Values estimated by a neural network for possibly hypothetical materials (not simulated directly)

ML-r²SCAN run on intermetallic Ba2PdCu2 (space group #12) finished: bare plasma frequency ωpl = 2.75 eV
ML-r²SCAN run on intermetallic CaTaNbAu2 (space group #119) finished: bare plasma frequency ωpl = 3.51 eV
ML-r²SCAN run on intermetallic Yb3Mn2Sn9Pd10 (space group #8) finished: bare plasma frequency ωpl = 3.16 eV
ML-r²SCAN run on Ca2Ni2Ge (space group C2/c) finished: bare plasma frequency ωpl = 2.88 eV
ML-r²SCAN run on bismuth iridium sulfide (BiIrS2) (space group #2) finished: bare plasma frequency ωpl = 3.47 eV
ML-r²SCAN run on intermetallic Zr3In3PtAu (space group #189) finished: bare plasma frequency ωpl = 2.65 eV
ML-r2SCAN+rVV10 run on intermetallic Sr2Pd2Bi3 (space group #12) finished: bare plasma frequency ωpl = 3.32 eV
ML-r2SCAN, from the Fermi surface run on intermetallic MgGa3Ag8 (space group #36) finished: mean intraband plasma frequency = 5.55 eV